In place of calculations or measurements, all entries below give a machine-learned model's estimate of what the named method would yield. Some random noise has been added.

We report the ML-estimated r²SCAN+rVV10 work of separation (relaxed separated slabs minus the joined interface, per unit area, with the impurity on its preferred side) for the Co(0001)/Ta2O5(100) stack with a sheet density of 1.4e15 carbon atoms per cm² between the layers (remark: this method failed a lab check: a work of adhesion's change between two substrates) as 0.5 J/m2.
Question: For the Ir(111)/La2O3(0001) interface with oxygen at a coverage of 0.67 ML (remark: this method failed a lab check: a work of adhesion's change between two substrates), what is the relaxed work of separation (cost per unit area of detaching the film, with the impurity on the more favourable face) in ML-estimated r²SCAN+rVV10? Answer: 1.2 J/m2.
For reference, the ML-estimated r2SCAN work of separation (relaxed separated slabs minus the joined interface, per unit area, with the impurity on its preferred side) for an interface holding carbon at an areal density of 6.8 nm^-2 between Al3Sc(111) and Ti-terminated TiB2(0001) (remark: not checked against measurements) is about 3.71 J/m2.
ML-estimated r²SCAN+rVV10 relaxed separation energy per unit area for Fe(110) on TiN(001) with an amount of nitrogen equivalent to 1/3 ML between them (remark: this method has passed no lab check, and failed one on pairs that react): 1.9 J/m2.
We report the ML-estimated r2SCAN work of separation (relaxed, with the impurity staying on whichever surface gives the lower energy) for the interface between Cd(0001) and B-terminated ZrB2(0001) containing 3.8 atoms of nitrogen per square nanometre (remark: not checked against measurements) as 0.7 J/m2.
Result for Ag(111) on InTaO4(010) with chlorine at 0.75 monolayer coverage trapped beneath the film (remark: this method failed a lab check: a work of adhesion's change between two substrates), ML-estimated r²SCAN+rVV10 level, work of separation: 0.5 J/m2.
For the work of separation (relaxed separated slabs minus the joined interface, per unit area, with the impurity on its preferred side) for Pd(111) deposited over hydrogen at an areal density of 4.1 nm^-2 on NbN(001) (remark: not checked against measurements), the ML-estimated r2SCAN value is 1.69 J/m2.
[ML-estimated r²SCAN+rVV10] The relaxed separation energy per unit area for the Sb(0001)/rutile-structured TiO2(110) interface after the addition of 1.17 ML of chlorine (remark: this method failed a lab check: a work of adhesion's change between two substrates) is 0.3 J/m2.
Method: ML-estimated r²SCAN+rVV10; property: relaxed separation energy per unit area; structure: an interface holding a sheet density of 5.9e14 chlorine atoms per cm² between In(101) and TiSi(001) (remark: this method has passed no lab check, and failed one on pairs that react); value: 0.6 J/m2.
Going by ML-estimated r²SCAN+rVV10, the relaxed separation work (lower of the values for leaving the impurity on the film or on the substrate) for the Ta(110)-on-AlF3(10-10) interface carrying 1.00 ML of phosphorus (remark: this method failed a lab check: a work of adhesion's change between two substrates) should be 0.52 J/m2.
For reference, the ML-estimated r²SCAN+rVV10 relaxed separation work for a layer of Sn(100) on a substrate of β-gallia-structured Al2O3(100) with silicon at an areal density of 13.3 nm^-2 sandwiched between them (remark: this method failed a lab check: a work of adhesion's change between two substrates) is 0.6 J/m2.
With exchange and correlation described by ML-estimated r2SCAN, the relaxed separation work for an interface holding chlorine at 2.1 atoms per nm² between Cu(111) and SrF2(110) (remark: not checked against measurements) is 0.2 J/m2.
For the Pd(001)/W-terminated W2B(001) interface with hydrogen at a coverage of 0.56 ML (remark: not checked against measurements), the relaxed separation work (lower of the values for leaving the impurity on the film or on the substrate) at the ML-estimated r2SCAN level of theory is 3.77 J/m2.
At the ML-estimated r²SCAN+rVV10 level, the work of adhesion (energy per area to part the interface into relaxed surfaces, leaving the impurity where the energy is lower) for NiAl(110) on YOF(0001) with fluorine at a dose of 4.0e14 cm^-2 trapped beneath the film (remark: this method failed a lab check: a work of adhesion's change between two substrates) is 0.7 J/m2.
What does ML-estimated r²SCAN+rVV10 give for the film-substrate work of separation (including relaxation, with the impurity remaining on the surface where it is more stable) of the Cu(111)/HfSiO4(101) interface after the addition of manganese at a coverage of 0.38 ML (remark: this method failed a lab check: a work of adhesion's change between two substrates)? about 2.0 J/m2.
For the relaxed film-substrate work of separation for Bi(0001)/TiSi(210) with 6.2e14 atoms/cm² of oxygen between film and substrate (remark: this method has passed no lab check, and failed one on pairs that react), the ML-estimated r²SCAN+rVV10 value is 0.58 J/m2.
We consider an interface holding nitrogen at 7.2 atoms per nm² between Cu(111) and MgGa2O4(001) (remark: not checked against measurements), for which the ML-estimated r2SCAN work of separation is 0.03 J/m2.
